Surrogate-model predictions

Calculations on arsenic migration by the vacancy mechanism in TiO2 (I41/amd) (anatase, on O's site, paired with a vacancy of O, charge +1) with surrogate r2SCAN yield an activation energy for migration of 2.26 eV.
With surrogate r2SCAN, we obtain for diffusing Mn interstitials in the 0 charge state in SiC (P63mc) (4H) a migration barrier of 2.42 eV.